Estimated by a model fitted to DFT

Compound	System	Method	Remark	Result
4H-SiC	substitutional Fe on the C site with an extra Fe atom between lattice sites as its nearest neighbour	estimated HSE06	shallow levels aren't counted	position of the 0/-1 level above the VBM 2.61 eV
polar orthorhombic HfO2	Ca on Hf's site next to Li on Hf's site	ML-predicted HSE06	shallow levels aren't counted	energy of the -1/-2 transition above the valence band top 1.55 eV
β-Ga2O3	Mn interstitial paired with a single N atom replacing O at nearest-neighbour distance	ML-predicted HSE06	shallow levels aren't counted	+2/+1 level, VBM-referenced 2.14 eV
m-ZrO2	extra Mn atom between lattice sites in the first coordination shell of the C-on-O substitution	ML-HSE06	shallow levels aren't counted	(+1/0) level measured from the valence band maximum 3.1 eV